Rough figures, taken from calculations and perturbed at random

zincblende AlAs, migration of the $\mathrm{Sn_{Al}}$–$\mathrm{Vac_{Al}}$ pair, charge state -2 by approximate r2SCAN => migration barrier in all three dimensions 1.69 eV